| Formula | Space group | Theory | Remark | Result |
|---|---|---|---|---|
| NdCaNi$_{4}$H$_{4}$ | Pmn2$_{1}$, orthorhombic | ML-r2SCAN meta-GGA | - | bulk modulus B 106 GPa |
| Sr$_{2}$AlAsO$_{5}$ | Ima2, orthorhombic | ML-HSE06 hybrid DFT | - | optical dielectric constant 3.22 |
| LaScO$_{3}$ (010)/CuZn (110) interface | - | ML-r²SCAN+rVV10 | this method failed a lab check | separation work 1.31 J/m^2 |
| melt-quenched amorphous Ta/Si-doped Al$_{2}$O$_{3}$ (16 cation % Ta and 6 cation % Si) | - | ML-r2SCAN meta-GGA | a learned potential made the glass | formation energy per atom -3.08 eV/atom |